crystal  symmetry  case  theory  remark  result
Ba2Lu2Te5  Cmc21, #36  -  ML-r2SCAN  -  estimated E_g 1.21 eV
AlICl6  P21  O on Cl's site  ML-HSE06  further charges may be stable  ε(0/+1) − E_v 0.74 eV